formula, functional, remark, E_form [eV atom⁻¹]
amorphous lanthanum scandium silicon oxide (La0.5Sc0.32Si0.18O1.59), ML-r²SCAN, a learned potential made the glass, -3.5
amorphous As oxynitride with 27% N, ML-r²SCAN, a learned potential made the glass, -1.3
"a-S-Ge (12 at.% Ge, balance S)", ML-r2SCAN+D3, a learned potential made the glass, -0.1
amorphous tantalum strontium silicon oxide (Ta0.49Sr0.47Si0.04O1.775), ML-r²SCAN, a learned potential made the glass, -3.1
"a-Te-Sc-Se-Ge (20 at.% Sc, 19 at.% Se and 3 at.% Ge, balance Te)", ML-r2SCAN+D3, a learned potential made the glass, -0.4
amorphous Si54Mg43Al3 oxide, ML-r²SCAN, a learned potential made the glass, -2.9
amorphous As11Ga11Te50Se28, ML-r2SCAN+D3, a learned potential made the glass, -0.1
"a-S-Sb-Ge (25 at.% Sb and 15 at.% Ge, balance S)", ML-r2SCAN+D3, a learned potential made the glass, -0.2
a-Te-Y-O (cation ratio Te:Y = 80:20), ML-r²SCAN, a learned potential made the glass, -1.8
amorphous Sc53Si42Ti5 oxynitride with 10% N, ML-r²SCAN, a learned potential made the glass, -3.1
amorphous Si84Y11Al5 oxide, ML-r²SCAN, a learned potential made the glass, -3.0
"a-Te-As-Si (32 at.% As and 9 at.% Si, balance Te)", ML-r2SCAN+D3, a learned potential made the glass, 0.1
amorphous Si88Ti7Al5 oxynitride with 12% N, ML-r²SCAN, a learned potential made the glass, -2.7
amorphous silicon yttrium tantalum oxide (Si0.46Y0.33Ta0.21O1.94), ML-r²SCAN, a learned potential made the glass, -3.2
amorphous V13Te16Si15Se56, ML-r2SCAN+D3, a learned potential made the glass, -0.4
"a-SiAlScON (27.1 at.% Si, 5.3 at.% Al, 3.2 at.% Sc, 59.2 at.% O and 5.2 at.% N)", ML-r²SCAN, a learned potential made the glass, -2.8
"a-Te-Ge-As-Si (21 at.% Ge, 16 at.% As and 10 at.% Si, balance Te)", ML-r2SCAN+D3, a learned potential made the glass, 0.1
amorphous magnesium aluminum silicon oxide (Mg0.46Al0.35Si0.19O1.365), ML-r²SCAN, a learned potential made the glass, -3.0
"a-As-Te-Al (27 at.% Te and 17 at.% Al, balance As)", ML-r2SCAN+D3, a learned potential made the glass, -0.1
amorphous Si49Al44Ce7 oxide, ML-r²SCAN, a learned potential made the glass, -3.0
amorphous Se60Al27Ta13 oxide, ML-r²SCAN, a learned potential made the glass, -2.1
"a-S-As-Ge-Si-Te (26 at.% As, 20 at.% Ge, 18 at.% Si and 3 at.% Te, balance S)", ML-r2SCAN+D3, a learned potential made the glass, -0.2
"a-Te-S-Sb-Si (26 at.% S, 10 at.% Sb and 5 at.% Si, balance Te)", ML-r2SCAN+D3, a learned potential made the glass, 0.0
amorphous silicon lanthanum titanium oxide (Si0.67La0.28Ti0.05O1.86), ML-r²SCAN, a learned potential made the glass, -3.2